ML-r2SCAN+rVV10 with HSE06 band edges predicts that GeSe (100) (Pnma) covered by AgBr (110) (Fm3̄m) has a barrier height for holes going from AgBr to GeSe of -0.71 eV.
ML-HSE06 hybrid DFT gives Ta on Ag's site in Ag3TaS4 in P-43m (remark: further charges may be stable) a transition level ε(0/-1) measured from the VBM of 2.61 eV.
ML-r2SCAN meta-GGA predicts that Sr2V3Sn4 in P21/c has a formation energy of -0.34 eV atom⁻¹.
ML-r2SCAN meta-GGA gives one boron and one titanium atom with their lattice sites swapped in Ti₃B in Pnma (charge: 0) a formation energy of a close antisite pair of 4.05 eV.